formula & functional & ideal work of separation (unrelaxed) [J/m^2] \\
\hline
Ir(111) contact to MoSSe monolayer (Se side down) & ML-r2SCAN+rVV10 & 1.17 \\
monolayer MoSi2N4 on Td-WTe2 & ML-r2SCAN+rVV10 & 0.26 \\